Within ML-DFT (r2SCAN), Ca2CN2Br2 (C2/m) is found to have a compression modulus of 43.2 GPa.
Within ML-DFT (r2SCAN), a-Nb21.4Ta7.1O71.4 (remark: a learned potential made the glass) is found to have a static relative permittivity εr of 23.0.
the Ag2Sr3(0001) surface (R-3) was studied in ML-DFT (r2SCAN), where its workfunction equals 2.62 eV.
a-LaBNH (atomic ratio La:B:N:H = 37:7:30:26, density 2.419 g/cm³) was studied in ML-r²SCAN+rVV10 (remark: a learned potential made the glass), where its E equals 85 GPa.
Within ML-hybrid DFT (HSE06), LiBrF4 (I-4) is found to have a predicted energy band gap of 5.13 eV.
the FeCo2Ge(110) surface (Fm-3m) was studied in ML-DFT (r2SCAN), where its E_surf equals 1.93 J/m².
GaSc2O4 (C2/c) was studied in ML-DFT-PBEsol, where its compression modulus equals 147 GPa.
Dy4Si3H5 (Cmcm) was studied in ML-DFT (r2SCAN), where its compression modulus equals 90 GPa.